# Learned estimates of DFT results for known or invented materials

La21Ta7GeO51 (space group Cmcm), (100) surface by ML-r2SCAN => estimated surface bandgap Eg 3.35 eV
LiClF2(210) slab (space group Pnnm) by ML-r2SCAN => estimated surface bandgap Eg 3.13 eV
titanite (CaTiSiO5) (space group C2/c), (110) slab by ML-r2SCAN => estimated surface bandgap Eg 2.62 eV
NPbAlTe3(010) slab (space group Cm) by ML-r2SCAN+rVV10 => estimated surface bandgap Eg 0.66 eV
InLaN2(010) slab (space group Pmc21) by ML-r2SCAN => estimated surface bandgap Eg 0.99 eV
La2Pr2Cu3MoO12(010) slab (space group I222) by ML-r2SCAN (remark: 4f levels left out) => estimated surface bandgap Eg 0.62 eV
NaCa2ReN4(110) slab (space group P21/m) by ML-r2SCAN => estimated surface bandgap Eg 2.33 eV
SrAl9SnO15(BO3) (space group P63/m), (11-20) surface by ML-r2SCAN => estimated surface bandgap Eg 2.68 eV
Cu2ZrO5(100) slab (space group P21/m) by ML-r2SCAN => estimated surface bandgap Eg 0.42 eV
PtGa2SiS6(001) slab (space group P-4) by ML-r2SCAN+rVV10 => estimated surface bandgap Eg 1.05 eV
Li2MnP2S6(001) slab (space group P21/c) by ML-r2SCAN+rVV10 => estimated surface bandgap Eg 2.00 eV
Te2S(11-20) slab (space group P63mc) by ML-r2SCAN+rVV10 => estimated surface bandgap Eg 0.62 eV
BaY2SiO3N2(310) slab (space group I4cm) by ML-r2SCAN => estimated surface bandgap Eg 2.16 eV
ordered SiSe0.25S1.75(191) slab (space group Cccm) by ML-r2SCAN+rVV10 => estimated surface bandgap Eg 2.61 eV
Mg2VO(AsO4)2 (space group I4cm), (310) surface by ML-r2SCAN+U => estimated surface bandgap Eg 1.87 eV
CsMoO3(IO3) (space group Pna21), (100) slab by ML-r2SCAN => estimated surface bandgap Eg 2.87 eV